Q: What does ML-DFT (r2SCAN) give for BiCaF5 [P21/c]?
A: The electron effective mass is 1.25 m_e.

Q: What does ML-r²SCAN+rVV10 give for NaSrTaSe<sub>4</sub> [P-1]?
A: The electron effective mass is 1.39 m_e.